Estimated by a model fitted to DFT

* alpha-Al2O3 (space group R-3c), nearest-neighbor pair of a V_Al vacancy and Re in place of one Al atom: ML-estimated HSE06 (remark: shallow levels aren't counted) thermodynamic +1/0 level above the valence band 1.59 eV
* 4H-SiC (space group P63mc), single O atom replacing C with S on the Si sublattice as its nearest neighbour: ML-predicted HSE06 (remark: shallow levels aren't counted) position of the +2/+1 level above the VBM 2.06 eV
* monoclinic HfO2, nearest-neighbor pair of Lu at a Hf site and a B_Hf substitution: surrogate HSE06 (remark: shallow levels aren't counted) transition level above valence band (+1/0) 0.56 eV
* β-Ga2O3, As in place of one O atom paired with Ge replacing a Ga atom: estimated HSE06 (remark: shallow levels aren't counted) +2/+1 level, VBM-referenced 1.9 eV
* diamond, substitutional Al on the C sublattice next to Sc on the C site: estimated HSE06 (remark: shallow levels aren't counted) +2/+1 level relative to the VBM 0.27 eV
* α-quartz SiO2, Nb_Si-O_i complex: surrogate HSE06 (remark: shallow levels aren't counted) -1/-2 level relative to the VBM 7.45 eV
* Hf0.5Zr0.5O2 in hafnia's polar orthorhombic form, with Hf and Zr in alternate (001) planes, Sr at a Hf site next to Ti substituting for Hf: ML-HSE06 (remark: shallow levels aren't counted) E(+1/0) − E_VBM 0.64 eV
* β-Si3N4, nearest-neighbor pair of a Si atom occupying a N site and substitutional Sc on the Si sublattice: estimated HSE06 (remark: shallow levels aren't counted) +4/+3 level, VBM-referenced 0.87 eV